Estimated by a model fitted to DFT

* HfZrO4 (Pc), Y at a site normally held by Zr adjacent to the Zn-on-Zr substitution, an ordered alloy: ML-HSE06 binding energy, neutral complex from neutral partners 0.83 eV
* bixbyite Y2O3, Sc at a site normally held by Y next to C substituting for O: ML-HSE06 fixed-charge binding energy for C_O(+6) + Sc_Y(0) → C_O–Sc_Y(+6) 0.71 eV
* silicon, interstitial K atom as a nearest neighbour of N on the Si sublattice: ML-estimated HSE06 complex binding energy, N_Si(-1) + K_i(+1) → N_Si–K_i(0) 1.21 eV
* h-BN, substitutional La on the B site immediately neighbouring substitutional Ta on the B site: ML-estimated HSE06 binding energy of the complex formed via La_B(+1) + Ta_B(+2) → La_B–Ta_B(+3) -0.12 eV
* β-Ga2O3, Ni on Ga's site next to interstitial Ga: estimated HSE06 energy released by the reaction Ni_Ga(-1) + Ga_i(+3) → Ni_Ga–Ga_i(+2) 2.04 eV
* α-quartz SiO2, Al in place of one Si atom next to substitutional Si on the O sublattice: ML-predicted HSE06 energy released by the reaction Al_Si(0) + Si_O(+2) → Al_Si–Si_O(+2) 4.42 eV
* wurtzite GaN (P63mc), Be_i defect next to Y on the Ga sublattice: ML-HSE06 binding energy (positive if they attract) (between neutral defects) 0.37 eV
* rutile SnO2 (P42/mnm), Ge_Sn substitution beside As on the O site: ML-HSE06 complex binding energy, As_O(+5) + Ge_Sn(0) → As_O–Ge_Sn(+5) 1.1 eV
* monoclinic HfO2 (P21/c), first-neighbour pair formed by As substituting for Hf and H at an interstitial site: ML-estimated HSE06 binding energy (positive if they attract) (Fermi level at the host's own trapped hole's level) 0.2 eV
* 4H-SiC, substitutional magnesium on the carbon site next to substitutional vanadium on the silicon site: estimated hybrid DFT (HSE06) binding energy (positive if they attract) (Mg_C(+1) + vanadium_Si(+1) → Mg_C–vanadium_Si(+2)) 1.17 eV
* zinc-blende InP (F-43m), nearest-neighbour pair of a single Cl atom replacing P and Ga at a site normally held by P: ML-HSE06 Fermi-level-dependent binding energy at the valence band's top -0.38 eV
* diamond-cubic Ge, Zn-on-Ge substitution paired with As at a site normally held by Ge at nearest-neighbour distance: surrogate HSE06 pair binding energy at total charge -1 0.87 eV
* theta-Al2O3 (C2/m), W in place of one Al atom beside Si on the Al site: ML-predicted HSE06 neutral-state association energy 1.06 eV
* fluorite CeO2, C_O-Fe_Ce pair: ML-predicted HSE06 pair binding energy (C_O(+2) + Fe_Ce(-1) → C_O–Fe_Ce(+1)) 2.83 eV
* anatase (TiO2), Na substituting for Ti with Na at a site normally held by Ti as its nearest neighbour: surrogate HSE06 energy released by the reaction Na_Ti(0) + Na_Ti(0) → Na_Ti–Na_Ti(0) 1.02 eV
* monoclinic ZrO2, Al_Zr-Cu_i pair: ML-predicted HSE06 energy released by the reaction Al_Zr(-1) + Cu_i(+2) → Al_Zr–Cu_i(+1) 1.39 eV